Machine-learning estimates for possibly hypothetical materials:

formula	space group	method	hydrostatic bulk modulus [GPa]
Cd2ScO3F	I4mm	ML-DFT-r2SCAN	127
Al₆Ge₆Sc	Immm, orthorhombic	ML-DFT-r2SCAN	78
CIr₂Si₂Y₂	C2/m, monoclinic	ML-DFT-r2SCAN	147
rubidium niobium oxide Rb₈Nb₆O₁₉	I4/m, tetragonal	ML-DFT-r2SCAN	35
yttrium hafnium manganese carbide Y₃Hf₃Mn₂C₉	Pbcm, orthorhombic	ML-DFT-r2SCAN	168
calcium manganese palladium germanide Ca₂MnPd₃Ge₄	P4̄m2, tetragonal	ML-DFT-r2SCAN	91
intermetallic Hf₅V₄	P6₃/mcm, hexagonal	ML-DFT-r2SCAN	104
Hg₂Te₄V₃	C2/m, monoclinic	ML-r²SCAN+rVV10	36
Ga₄Ge₃Hf₂Mg	P4̄m2, tetragonal	ML-DFT-r2SCAN	92
cesium barium bromide CsBaBr₃	Cm, monoclinic	ML-r²SCAN+rVV10	13
MgNi4Pt	Cmmm	ML-DFT-r2SCAN	173
intermetallic Au₆Sc₈Sn	Pmmm, orthorhombic	ML-DFT-r2SCAN	102